monolayer α-In2Se3 (octahedral In down) on Sn(100) by ML-r²SCAN+rVV10 -> energy per unit area to separate the interface into unrelaxed slabs 0.46 J/m²
Hg₀.₄₃₇₅Zn₀.₅₆₂₅S₀.₅Se₀.₅/Zn₀.₈₁₂₅Cd₀.₁₈₇₅Se interface (substrate: Ge₀.₉Sn₀.₁(110)) by ML-HSE06+SOC (remark: this method failed a lab check) -> valence-band edge of Hg₀.₄₃₇₅Zn₀.₅₆₂₅S₀.₅Se₀.₅ above that of Zn₀.₈₁₂₅Cd₀.₁₈₇₅Se 0.03 eV